Estimates, from a fitted model

ML-estimated minimum direct gap [eV]:
AgSe3SrTm | 2.4
Co0.98Cu0.02O | 2.6
Cs3Sb0.7Bi1.3Cl9 | 3.4
Br2HgO2Te2 | 2.5
GeN2Sr | 4.0
BaMoO10Si3 | 3.9
Cs2AgBiBr3.21I2.79 | 2.3
Nd1.04Sb0.96S3 | 1.7
Na6PdS4 | 2.4
CuTi4N2H5O3 | 1.2
GaKS4Sn | 3.3
B4C4Ge | 2.7
Ag4GeS4 | 1.9
Na3N0.96O0.04 | 1.3
Eu3S8Sn2Tl2 | 1.9
Cd2Si | 1.1